MnCoPtSn [I-43m]; ML-DFT (r2SCAN); formation energy: -0.31 eV per atom
orthorhombic Ru$_{3}$Pd$_{9}$Mo$_{4}$Sc$_{8}$ [Cmmm, No. 65], neutral molybdenum-site vacancy (V$_{\mathrm{Mo}}$), Mo-rich; ML-DFT (r2SCAN); formation energy: 1.47 eV